Estimates for ideal, clean interfaces

## P4/mmm FePt(101) on Pm-3m ThRh3(110)
estimated r²SCAN+rVV10 results
interfacial work of separation: 3.61 J/m²

## Fm$\bar{3}$m DyH$_{2}$ (110)/Fd$\bar{3}$m YNi$_{2}$ (111) interface
estimated r²SCAN+rVV10 results
interfacial work of separation: 2.17 J/m²

## P63/mmc Cd(0001) on R-3m RbSmSe2(10-14)
estimated r²SCAN+rVV10 results
remark: this method failed a lab check: work of separation
interfacial work of separation: 0.5 J/m²

## Fd$\bar{3}$m CoAl$_{2}$O$_{4}$ (100)/F$\bar{4}$3m CdS (100) interface
estimated r²SCAN+rVV10 results
interfacial work of separation: 2.07 J/m²